Approximate values: calculated results with some random noise added.

Within the approximate r²SCAN (VASP, relaxed) approximation, the E$_{seg}$ relative to the bulk for S substituting for Si at site 9 (6 Ti and 2 Ge neighbors) in the film of an amorphous Ti$_{0.50}$(Si,Ge)0.50 contact to Si$_{0.5}$Ge$_{0.5}$ (wide sample 4) takes the value -2.24 eV.
The approximate r²SCAN (VASP, relaxed) prediction for the E$_{seg}$ relative to the bulk of substitutional Sn on Si site 1 (2 Ge and 2 Si neighbors) in layer 3 of the a-Ti$_{0.50}$(Si,Ge)0.50/Si$_{0.5}$Ge$_{0.5}$ interface (sample 15) is about 0.2 eV.
Result for P_Si at the a-Ni$_{0.50}$(Si,Ge)0.50/Si$_{0.5}$Ge$_{0.5}$ interface (sample 3, plane 4, site 1, coordinated by 4 Si), approximate r²SCAN (VASP, relaxed, k points: 4) level, E$_{seg}$ relative to the bulk: -0.40 eV.
When substitutional Sb on Si site 1 (3 Ge and 1 Si neighbors) in layer 3 of the a-Ti$_{0.50}$(Si,Ge)0.50/Si$_{0.5}$Ge$_{0.5}$ interface (sample 7) is treated with approximate HSE06+SOC, the E$_{seg}$ relative to the bulk is -0.8 eV.
The approximate r²SCAN (VASP, relaxed) result for the E$_{seg}$ relative to the bulk of a-Ti$_{0.50}$(Si,Ge)0.50/Si$_{0.5}$Ge$_{0.5}$ (wide contact sample 3, dopant: S on Ge, plane 4, site 5, NN: 1 Ge, 3 Si) is about -1.46 eV.
For In for Ge in plane 1 (site 3, with 2 Ti, 1 Ge and 2 Si as neighbours) at a contact of amorphous Ti0.33(Si,Ge)0.67 on Si0.5Ge0.5, sample 3, the approximate r²SCAN (VASP, relaxed, spin orbit: False) E$_{seg}$ relative to the bulk is -1.35 eV.
Q: What is the approximate r²SCAN (VASP, relaxed, force limit: 0.01, spin orbit: False) E$_{seg}$ relative to the bulk for substitutional Sn on Si site 4 (2 Ti and 4 Si neighbors) in layer 2 of the a-Ti$_{0.50}$Si$_{0.50}$/Si interface (sample 9)? A: -0.5 eV.
Approximate r²SCAN (VASP, relaxed, k points: 4) | As for Si in plane 3 (site 1, with 4 Si as neighbours) at a contact of amorphous Ti0.33Si0.67 on Si, sample 2 | E$_{seg}$ relative to the bulk | about -0.4 eV
The E$_{seg}$ relative to the bulk obtained with approximate HSE06+SOC for substitutional P on Si site 1 (3 Ge and 1 Si neighbors) in layer 1 of the a-Ti$_{0.50}$(Si,Ge)0.50/Si$_{0.5}$Ge$_{0.5}$ interface (sample 15) is about -0.77 eV.
For a system consisting of Sn substituting for Si in plane 2 (site 1, 4 Si neighbors) at the a-Mo$_{0.33}$Si$_{0.67}$/Si interface, sample 3, the approximate HSE06+SOC E$_{seg}$ relative to the bulk is about -0.30 eV.
The approximate HSE06+SOC data give the E$_{seg}$ relative to the bulk for P substituting for Ge in an amorphous Ti$_{0.62}$(Si,Ge)0.38 contact film on Si$_{0.5}$Ge$_{0.5}$ (sample 4, site 6, 7 Ti and 2 Si neighbors) as about -1.91 eV.
If approximate r²SCAN (VASP, relaxed) is used for substitutional In on Si site 4 (1 Ti and 4 Si neighbors) in layer 2 of the a-Ti$_{0.50}$Si$_{0.50}$/Si interface (sample 4), the resulting E$_{seg}$ relative to the bulk is -0.9 eV.
Density functional theory with approximate HSE06+SOC puts the E$_{seg}$ relative to the bulk for indium incorporated in the film on the silicon site surrounded by 6 titanium and 2 silicon atoms (site 4) in sample 15 of silicon contacted with amorphous Ti$_{0.50}$Si$_{0.50}$ at -1.94 eV.
Next is P for Si in the film (site 1, with 6 Ti and 2 Si as neighbours) at a contact of amorphous Ti0.50Si0.50 on Si, sample 11, where approximate HSE06+SOC puts the E$_{seg}$ relative to the bulk at about -1.14 eV.
For P for Ge in the film (site 5, with 3 Ti and 2 Si as neighbours) at a contact of amorphous Ti0.33(Si,Ge)0.67 on Si0.5Ge0.5, sample 3, the E$_{seg}$ relative to the bulk expected from approximate r²SCAN (VASP, relaxed, k points: 4) is -1.52 eV.
The approximate r²SCAN (VASP, relaxed) functional places the E$_{seg}$ relative to the bulk for Se for Ge in plane 3 (site 3, with 1 Ti, 1 Ge and 2 Si as neighbours) at a contact of amorphous Ti0.62(Si,Ge)0.38 on Si0.5Ge0.5, sample 3 at -1.99 eV.
Estimated E$_{seg}$ relative to the bulk for wide sample 6 of the Si/amorphous Ti$_{0.50}$Si$_{0.50}$ interface with B in place of Si at site 5 of layer 1 (surrounded by 1 Ti and 4 Si) (approximate r²SCAN (Ansatz, on VASP's structure)): about -0.48 eV.
Property: E$_{seg}$ relative to the bulk; system: substitutional As on Si site 2 (1 Ti and 4 Si neighbors) in layer 2 of the a-Ti$_{0.50}$Si$_{0.50}$/Si interface (sample 7); approximate HSE06+SOC value: -0.9 eV.
